Rough figures, taken from calculations and perturbed at random

Within approximate HSE06, the V_Si defect paired with the B_Si substitutional defect at nearest-neighbour distance in diamond cubic Si is found to have a transition level below conduction band (+1/0) of 1.16 eV.